| formula | space group | functional | spin-orbit-corrected cohesive energy E_coh [eV atom⁻¹] |
|---|---|---|---|
| PrNdSb | I4/mmm | ML-DFT (r2SCAN) | 4.53 |
| Ni2CuSb | I4/mmm | ML-DFT (r2SCAN) | 3.92 |
| Sr2Cu2O3 | Fdd2 | ML-DFT (r2SCAN) | 4.74 |
| Mg2PtGe2 | P4/mbm | ML-DFT (r2SCAN) | 3.68 |